Estimated by a model fitted to DFT

When the fluorine-selenium pair (F_O–Se_O) in monoclinic hafnia is calculated with ML-estimated HSE06, the binding energy (positive if they attract) (between neutral defects) is 0.51 eV.
When the silicon-lithium pair (Si_N–Li_i) in wurtzite gallium nitride is calculated with ML-estimated HSE06, the binding energy (positive if they attract) (Si_N(+3) + Li_i(+1) → Si_N–Li_i(+4)) is -0.44 eV.
When Al on Ga's site next to interstitial C in β-Ga2O3 in C2/m is calculated with ML-HSE06, the binding energy (positive if they attract) (Al_Ga(0) + C_i(+1) → Al_Ga–C_i(+1)) is -0.02 eV.